Q: What does ML-r²SCAN+rVV10 with HSE06 band edges give for hexagonal CdS(101̄0) grown on Cu₂O(110)?
A: The valence offset (film less substrate) is -1.0 eV.

Task: estimate the ML-r²SCAN+rVV10 with HSE06 band edges result for Pnma Ca3SiO(100) on I-42d ZnSnP2(110).
Answer: valence offset (film less substrate) 0.7 eV

Q: What does ML-r²SCAN+rVV10 with HSE06 band edges give for KZnF₃(100) grown on AlAs(110)?
A: The valence offset (film less substrate) is -3.7 eV.

Task: estimate the ML-r²SCAN+rVV10 with HSE06 band edges result for P-3m1 CaMg2Bi2(0001) on Pmn21 AgCd2GaS4(100).
Answer: valence offset (film less substrate) 1.9 eV

Q: What does ML-r²SCAN+rVV10 with HSE06 band edges give for R-3m NaYS2(10-14) on R-3m NaHoS2(10-14) (remark: 4f levels left out)?
A: The valence offset (film less substrate) is -0.1 eV.

Q: What does ML-r²SCAN+rVV10 with HSE06 band edges give for CaS(100) grown on Ba₂ZnO₃(001), fit 3?
A: The valence offset (film less substrate) is 1.0 eV.

Q: What does ML-r²SCAN+rVV10 with HSE06 band edges give for P-3m1 La2O3(0001) on R-3m GaGeTe(0001), fit 2?
A: The valence offset (film less substrate) is -1.6 eV.

Q: What does ML-r²SCAN+rVV10 with HSE06 band edges give for AlN(101̄0) grown on cubic CdS(110)?
A: The valence offset (film less substrate) is -0.8 eV.